Machine-learning estimates, not calculations

Compound	Functional	Remark	Work of interfacial separation [J/m^2]
Pt₃Si(10-1) (C2/m)/CuGaSe₂(110) (I-42d)	estimated r2SCAN+rVV10	this method failed a lab check: work of separation	1.43
Zn₂SnO₄(100) (Imma) [spinel (110)]/Na₃OCl(110) (Pm-3m)	estimated r2SCAN+rVV10	-	2.17